Estimates, from a fitted model

Each compound, then its ML-estimated melting point [K]
Ag₈O₆Pb | 1000
GeMgSe₄Sr | 1200
MnNi2 | 1600
NaP₂ | 810
F₆LaRb₃ | 1200
La₇Sn₃ | 1700
FePtSi | 1400
Ag2BeF4 | 760
Si2Ru | 1800
As₂BaO₆ | 1400
GeNY | 1700
AgBiCs₃NbSe₆ | 1100
SeF₄ (selenium tetrafluoride) | 250
CdH₂ | 450
K₀.₄₃Cs₀.₅₇Cl | 900
GeS₅Y₂ | 1500
Gd₃Pt₆Y₂ | 1900
C2/m Ca₂S₈Ti₃ | 1300
Immm HgRu₂Y₆ | 1300
VBr3O | 390
F₆K₃Nd | 1300
I4MoO | 570
Ag₃Sc | 1300
Pr0.998Nd0.002 | 1200